amorphous Hf58Al24Zr18 oxide by ML-r2SCAN+rVV10 (remark: a learned potential made the glass) → Young's modulus 151 GPa